| crystal | space group | theory | minimum unscreened plasma frequency [eV] |
|---|---|---|---|
| Ba8PAl2 | Immm | ML-DFT-r2SCAN | 1.03 |
| CdRh$_2$As$_2$ | P-3m1 | ML-DFT-r2SCAN | 3.99 |